{"formula": "AsBr4Cs10S8Ta(1 0 1) surface", "sg": "No. 44", "xc": "ML-DFT-r2SCAN", "surface energy [J/m²]": 0.14}
{"formula": "Bi5Fe", "sg": "No. 140", "case": "Fe_Bi–Bi_Fe double antisite, charge: 0", "xc": "ML-DFT-r2SCAN", "energy to exchange two nearby atoms [eV]": 1.84}
{"formula": "a-ZrO2 with a Cr3Ba metal gate", "xc": "ML-DFT-r2SCAN", "remark": "a learned potential made the glass; this method failed a lab check", "effective work function [eV]": 3.56}
{"formula": "AgGa5", "sg": "No. 123", "xc": "ML-DFT-r2SCAN", "formation energy [eV per atom]": 0.14}
{"formula": "orthorhombic KCuO2(110)/chalcopyrite CaGeN2(001) heterointerface", "xc": "ML-r2SCAN+rVV10 with HSE06 band edges", "valence offset (film less substrate) [eV]": -1.63}
{"formula": "Si27Ta12Ti27Zr34 glass", "xc": "ML-DFT-r2SCAN", "remark": "a learned potential made the glass", "density [g/cm³]": 6.61}
{"formula": "La17O36SbSc6(-1 1 1) surface", "sg": "No. 1", "xc": "ML-DFT-r2SCAN", "surface energy [J/m²]": 0.98}
{"formula": "amorphous As50Al42La8 oxide", "xc": "ML-DFT-r2SCAN", "remark": "a learned potential made the glass", "predicted gap with tail states [eV]": 3.64}
{"formula": "Au2B2Ru(2 2 1) surface", "sg": "No. 58", "xc": "ML-DFT-r2SCAN", "adsorption energy of N by r2SCAN [eV]": -0.34}
{"formula": "Ca3Ge2P4", "sg": "No. 14", "case": "S atom occupying a P lattice site", "xc": "ML-r2SCAN+rVV10 with HSE06 band edges", "remark": "further charges may be stable", "transition level above valence band (+1/0) [eV]": 1.35}
{"formula": "BiSe", "sg": "No. 164", "case": "neutral Se vacancy, in the selenium-rich limit", "xc": "ML-r2SCAN+rVV10", "formation energy [eV]": 1.92}
{"formula": "As18Sb23Te59 glass", "xc": "ML-r2SCAN+D3", "remark": "a learned potential made the glass", "formation energy [eV/atom]": 0.05}
{"formula": "cubic CdF2(111)/cubic AgSbF6(100) heterointerface", "xc": "ML-r2SCAN+rVV10 with HSE06 band edges", "valence offset (film less substrate) [eV]": -1.65}
{"formula": "F6LaSc", "sg": "No. 225", "xc": "ML-DFT-HSE06", "predicted band gap [eV]": 9.34}
{"formula": "CaCdO4Zn2", "sg": "No. 121", "xc": "ML-r2SCAN+rVV10", "mean lattice thermal conductivity with one isotope of each element at 300 K by the Boltzmann equation in r2SCAN [W/(m K)]": 9.4}
{"formula": "InLiS2(1 1 0) surface", "sg": "No. 122", "xc": "ML-r2SCAN+rVV10", "ionization energy [eV]": 6.48}
{"formula": "amorphous SiO2/HfO2 gate stack with 10.9×10¹⁴ cations/cm² in its GeO_x dipole layer", "xc": "ML-DFT-r2SCAN", "remark": "a learned potential made the glass; this method failed a lab check; the HfO2 is largely crystalline", "threshold shift [V]": -0.060}
{"formula": "Ag2La2Sr", "sg": "No. 127", "xc": "ML-DFT-r2SCAN", "shear modulus [GPa]": 9.6}
{"formula": "Sn3GeO8", "sg": "Immm", "case": "interstitial Se", "xc": "an ML model of the study of a defect (r2SCAN, against HSE06's band edges)", "remark": "further charges may be stable", "defect's formation energy in mid-gap, under the growth that favours it [eV]": 3.01}
{"formula": "CdCr2Ir", "sg": "No. 47", "xc": "ML-DFT-r2SCAN", "bulk modulus [GPa]": 134}
{"formula": "AtLiO6Pb2", "sg": "No. 12", "xc": "ML-DFT-r2SCAN", "hole mass [m_e]": 1.96}
{"formula": "cation-ordered wurtzite N4WZn3(0 1 0) surface", "xc": "ML-r2SCAN+rVV10", "ionization energy [eV]": 5.69}
{"formula": "Al0.25Ga0.75As/Si heterojunction on a (001) GaAs0.8125Sb0.1875 substrate", "xc": "ML-HSE06 + spin-orbit coupling", "remark": "this method failed a lab check", "hole barrier from the first layer into the second [eV]": -0.06}
{"formula": "Cu(001)/ZrO2(−111) (baddeleyite type) interface", "xc": "ML-r2SCAN+rVV10 with HSE06 band edges", "electron barrier [eV]": 1.43}